{"formula": "CsRbTlAlS4", "sg": "C2", "case": "S vacancy", "xc": "ML-r2SCAN+rVV10 with HSE06 band edges", "remark": "further charges may be stable", "charge-state transition level (0/1−) referenced to the VBM [eV]": 2.70}
{"formula": "ZnAu₂O₄", "sg": "I4₁/a", "case": "substitutional Cu on the O site", "xc": "ML-r2SCAN with HSE06 band edges", "remark": "further charges may be stable", "charge-state transition level (0/1−) referenced to the VBM [eV]": 2.23}
{"formula": "Y2ZrGeSe6", "sg": "P21", "case": "Al on Zr's site", "xc": "ML-r2SCAN+rVV10 with HSE06 band edges", "remark": "further charges may be stable", "charge-state transition level (0/1−) referenced to the VBM [eV]": 0.09}
{"formula": "BaMg5Bi4", "sg": "P-3m1", "case": "Li on Mg's site", "xc": "ML-HSE", "remark": "further charges may be stable", "charge-state transition level (0/1−) referenced to the VBM [eV]": 0.00}